tetragonal Ba3Ir4P4 (001) surface (No. 139) by ML-r²SCAN+rVV10 → surface energy γ 0.53 J/m2
XeF3(010) (P21/c)/NbRuSb(100) (F-43m) junction by ML-r²SCAN+rVV10 with HSE06 band edges → valence-band edge of XeF3 above that of NbRuSb -2.04 eV
cubic CdTe (No. 216), In at the Cd position by ML-hybrid DFT (HSE06) (remark: further charges may be stable) → charge-state transition level (+1/0) referenced to the VBM 1.57 eV
Si0.28125Ge0.71875/AlAs0.125P0.875 interface, coherently strained to (001)-oriented Si0.65625Ge0.21875Sn0.125 by ML-HSE06 with spin–orbit coupling (remark: this method failed a lab check) → valence-band edge of Si0.28125Ge0.71875 above that of AlAs0.125P0.875 1.16 eV
amorphous MgO–La2O3–Ta2O5 (63 mol% MgO, 30.1 mol% La2O3, 6.8 mol% Ta2O5) by ML-DFT (r2SCAN) (remark: a learned potential made the glass) → predicted band gap E_g including band-tail states 3.83 eV
monolayer PtS2 on As(0001) by ML-r²SCAN+rVV10 with HSE06 band edges (remark: this method failed a lab check) → n-SBH 0.43 eV
P-3m1 PtSe2(0001) on F-43m ZnSe(111)B, fit 2 by ML-r²SCAN+rVV10 (remark: this method failed a lab check) → W_sep 0.42 J/m2
tetragonal Hf2Mn3Ni2SnMo3 (No. 99) by ML-DFT (r2SCAN) → ΔH_f -0.12 eV per atom